Properties predicted by machine learning (not simulated directly):

Zn2ZrO4 (C2/m) / ML-DFT (r2SCAN) / electron effective mass 0.43 mₑ
TiTlLi2CsO4 (P1, #1) / ML-DFT (r2SCAN) / electron effective mass 1.59 mₑ
FeZn2Na3O6 (C2/m, #12) / ML-r2SCAN+U / electron effective mass 3.7 mₑ
Bi2Mg2Sr (P-3m1, #164) / ML-HSE06+SOC / electron effective mass 0.237 mₑ
CrZnF5 (Immm, #71) / ML-r2SCAN+U / electron effective mass 1.46 mₑ
Cu4Tl2KCsBr8 (P63/mmc, #194) / ML-r2SCAN+rVV10 / electron effective mass 0.52 mₑ
Hf3MnSr4O12 (I4/mmm, #139) / ML-r2SCAN+U / electron effective mass 1.34 mₑ
NpBeNa2Br8 (P2/m, #10) / ML-r2SCAN+rVV10 / electron effective mass 21.9 mₑ
Na3WN3 (Pm-3m) / ML-DFT (r2SCAN) / electron effective mass 0.55 mₑ
TaLi3K2CsSe8 (Pca21, #29) / ML-r2SCAN+rVV10 / electron effective mass 2.14 mₑ
C10H18SrN2O18 (C2/m, #12) / ML-r2SCAN+rVV10 / electron effective mass 6.4 mₑ
NaInBi2Br8 (P2/m, #10) / ML-r2SCAN+rVV10 / electron effective mass 0.59 mₑ